Estimated by a model fitted to DFT

Task: estimate the ML-HSE06 hybrid DFT result for I migration by the interstitial mechanism in ZnO (space group P63mc) (wurtzite, charge -1).
Answer: migration barrier 0.91 eV

Task: estimate the surrogate HSE06 hybrid DFT result for a pair made of substitutional Be on the Si site and substitutional Co on the Si site (BeSi–CoSi) in 4H-carborundum (space group P6_3mc) (remark: shallow levels aren't counted).
Answer: E(3-/4-) - E_VBM 2.8 eV

Q: What does ML-HSE06 hybrid DFT give for a pair made of substitutional Li on the W site and substitutional N on the S site (LiW–NS) in 2H-tungsten(IV) sulfide (space group P6_3/mmc)?
A: The E_b (positive if bound) for E_F at midgap is -0.13 eV.

Q: What does ML-r2SCAN meta-GGA give for vacancy-assisted diffusion of substitutional P on O sites in anatase titanium(IV) oxide (space group I4_1/amd) (1+ charge state)?
A: The migration barrier is 2.08 eV.

Task: estimate the ML-predicted HSE06 hybrid DFT result for Sn on Al's site next to Zr on Al's site in wurtzite AlN (space group P63mc).
Answer: E_b (positive if bound) for Sn_Al^{-} + Zr_Al^{-} ⇌ (Sn_Al-Zr_Al)^{2-} 1.03 eV

Q: What does ML-HSE06 hybrid DFT give for a pair made of substitutional Na on the Hf site and a native O interstitial (Na_Hf–O_i) in monoclinic hafnium(IV) oxide?
A: The E_b (positive if bound) for Na_Hf^{-} + O_i^{+} ⇌ (Na_Hf-O_i)^{0} is 1.81 eV.

Task: estimate the ML-estimated r2SCAN meta-GGA result for Re hopping between interstitial positions in diamond-cubic carbon (space group Fd-3m) (2+ charge state).
Answer: migration barrier 3.3 eV

Task: estimate the ML-HSE06 hybrid DFT result for O on N's site next to interstitial Li in wurtzite GaN (space group P63mc) (remark: shallow levels aren't counted).
Answer: E(2+/0) - E_VBM 3.09 eV